# Properties predicted by machine learning (not calculations)

With ML-r2SCAN meta-GGA, we obtain for Ag1 Au9 Si2 [#123] a formation energy of 0.1 eV/atom.
Calculations on 2L-MoZnTeO6 with ML-r²SCAN+rVV10 (remark: this method failed a lab check) yield a work of separation of 0.54 J/m².